# Machine-learning estimates (not first-principles results)

Calculations on a (211)-oriented KYTiO₄ surface (Pbcm) (from the bulk band edges) with ML-DFT-HSE06 yield an ionization energy of 6.69 eV. With ML-DFT-r2SCAN, we obtain for a (111)-oriented CaC₂ surface (C2/c) (from the bulk band edges) an ionization energy of 5.46 eV. Calculations on the (010) surface of Sb2As3Pb5O15F5 (P-1) (from the bulk band edges) with ML-r²SCAN+rVV10 yield an ionization energy of 6.94 eV. Calculations on the (010) surface of GaSbO4 (Cmmm) (from the bulk band edges) with ML-DFT-r2SCAN yield an ionization energy of 8.19 eV. Calculations on a (100)-oriented surface of NaUS₂(BS₃) (Pbcm) (from the bulk band edges) with ML-DFT-HSE06 yield an ionization energy of 6.13 eV. With ML-DFT-r2SCAN, we obtain for the (10-1) surface of CuRhS4 (P21/m) (from the bulk band edges) an ionization energy of 5.18 eV. With ML-DFT-HSE06, we obtain for the (010) surface of HgMgS2 (Pna21) (from the bulk band edges) an ionization energy of 6.84 eV. With ML-r²SCAN+U, we obtain for the (110) surface of Ba2SnSi2O8 (P4bm) (from the bulk band edges) an ionization energy of 6.28 eV. With ML-DFT-HSE06, we obtain for a (0001)-oriented Sr₂H₃Cl surface (P3̄m1) (from the bulk band edges) an ionization energy of 5.23 eV. Calculations on a (010)-oriented CS surface (P2₁/c) (from the bulk band edges) with ML-DFT-HSE06 yield an ionization energy of 6.60 eV. With ML-DFT-HSE06, we obtain for the (0001) surface of YF3 (P63/m) (from the bulk band edges) an ionization energy of 10.84 eV. With ML-r²SCAN+rVV10, we obtain for a (010)-oriented Sn₂SiS₄ surface (P2₁/c) (from the bulk band edges) an ionization energy of 5.80 eV. Calculations on a (001)-oriented Ba₂RuBr₈ surface (P2₁2₁2₁) (from the bulk band edges) with ML-DFT-r2SCAN yield an ionization energy of 6.30 eV. Calculations on a (100)-oriented MgMoO₄ surface (P2/c) (from the bulk band edges) with ML-DFT-r2SCAN yield an ionization energy of 6.92 eV. Calculations on a (101̄4)-oriented AlCN₂ surface (R3̄m) (from the bulk band edges) with ML-DFT-HSE06 yield an ionization energy of 6.35 eV. With ML-DFT-r2SCAN, we obtain for a (112̄1)-oriented Y₂WO₆ surface (P321) (from the bulk band edges) an ionization energy of 7.25 eV.